Machine-learning estimates, not calculations

ML-estimated r2SCAN+rVV10 run on YSi(010)/SnO2(110) stack (remark: this method failed a lab check: work of separation) finished: interfacial work of separation = 2.54 J/m^2
ML-estimated r2SCAN+rVV10 run on LaZn5(0001)/TiIr3(111) stack finished: interfacial work of separation = 4.14 J/m^2
ML-estimated r2SCAN+rVV10 run on La(111) on Mo-ended Mo3Si(110) (A15 structure) (remark: this method has passed no lab check, and failed one on pairs that react) finished: interfacial work of separation = 3.2 J/m^2
ML-estimated r2SCAN+rVV10 run on monoclinic Ga2O3(100)/BaZnO2(10-12) stack finished: interfacial work of separation = 1.04 J/m^2
ML-estimated r2SCAN+rVV10 run on Li2S(110)/rhombohedral BaTiO3(11-20) stack finished: interfacial work of separation = 1.24 J/m^2
ML-estimated r2SCAN+rVV10 run on SrAg5(10-10)/AlTaO4(001) stack (remark: this method failed a lab check: work of separation) finished: interfacial work of separation = 1.35 J/m^2
ML-estimated r2SCAN+rVV10 run on OsP2(010)/MgSiAs2(100) stack finished: interfacial work of separation = 1.77 J/m^2
ML-estimated r2SCAN+rVV10 run on Ta2N(11-2-1)/Te(10-10) stack (remark: this method failed a lab check: work of separation) finished: interfacial work of separation = 2.59 J/m^2
ML-estimated r2SCAN+rVV10 run on CaPtF6(01-12)/LaRhO3(110) stack finished: interfacial work of separation = 1.17 J/m^2
ML-estimated r2SCAN+rVV10 run on I4/mcm CuAl2(211) on P-31m SrSb2O6(10-11) (remark: this method failed a lab check: work of separation) finished: interfacial work of separation = 2.06 J/m^2
ML-estimated r2SCAN+rVV10 run on Pd(001) on Ta-ended TaN(10−11) (tungsten carbide structure) (remark: this method has passed no lab check, and failed one on pairs that react) finished: interfacial work of separation = 5.15 J/m^2
ML-estimated r2SCAN+rVV10 run on Ti2GaN(0001)/CaWO4(101) stack (remark: this method failed a lab check: work of separation) finished: interfacial work of separation = 1.55 J/m^2